{"compound": "Li(100)/InVO4(112) interface", "method": "ML-r2SCAN+rVV10", "remark": "this method failed a lab check", "work of interfacial separation [J/m2]": 2.6}
{"compound": "MgB4(101)/Cu3TaS4(110) interface", "method": "ML-r2SCAN+rVV10", "remark": "this method failed a lab check", "work of interfacial separation [J/m2]": 1.5}
{"compound": "CoF2(100)/GdSb(100) interface", "method": "ML-r2SCAN+rVV10", "remark": "this method failed a lab check", "work of interfacial separation [J/m2]": 1.2}
{"compound": "Cmcm ZrSi2(010) on P4/nmm ThOSe(001)", "method": "ML-r2SCAN+rVV10", "remark": "this method failed a lab check", "work of interfacial separation [J/m2]": 1.5}
{"compound": "NaBr(100)/WP2(010) interface", "method": "ML-r2SCAN+rVV10", "remark": "this method failed a lab check", "work of interfacial separation [J/m2]": 0.3}
{"compound": "ScAs(100)/CdO(100) interface", "method": "ML-r2SCAN+rVV10", "remark": "this method failed a lab check", "work of interfacial separation [J/m2]": 1.2}
{"compound": "CaMg2Sb2(10-11)/Mg2SiO4(100) interface", "method": "ML-r2SCAN+rVV10", "remark": "this method failed a lab check", "work of interfacial separation [J/m2]": 1.2}
{"compound": "PrHg(100)/Bi2MoO6(110) interface", "method": "ML-r2SCAN+rVV10", "remark": "this method failed a lab check", "work of interfacial separation [J/m2]": 3.4}
{"compound": "NbRu(110)/GaF3(0001) interface", "method": "ML-r2SCAN+rVV10", "remark": "this method failed a lab check", "work of interfacial separation [J/m2]": 2.3}
{"compound": "Im-3m Nb(111) on I4/mmm BaO2(110), fit 3", "method": "ML-r2SCAN+rVV10", "remark": "this method failed a lab check", "work of interfacial separation [J/m2]": 5.0}
{"compound": "AlB2-type YSi2(10-11)/KH(100) interface", "method": "ML-r2SCAN+rVV10", "remark": "this method failed a lab check", "work of interfacial separation [J/m2]": 0.4}
{"compound": "Im-3m Fe(110) on Cmce P(010)", "method": "ML-r2SCAN+rVV10", "remark": "this method failed a lab check", "work of interfacial separation [J/m2]": 2.3}
{"compound": "CuCl(100)/CuGaS2(110) interface", "method": "ML-r2SCAN+rVV10", "remark": "this method failed a lab check", "work of interfacial separation [J/m2]": 0.7}
{"compound": "TiN(100)/FeP2(010) interface", "method": "ML-r2SCAN+rVV10", "remark": "this method failed a lab check", "work of interfacial separation [J/m2]": 1.3}
{"compound": "IrO2(100)/BaMg2As2(0001) interface", "method": "ML-r2SCAN+rVV10", "remark": "this method failed a lab check", "work of interfacial separation [J/m2]": 2.2}
{"compound": "TaO2(100)/Pd13Te3(111) interface", "method": "ML-r2SCAN+rVV10", "remark": "this method failed a lab check", "work of interfacial separation [J/m2]": 1.3}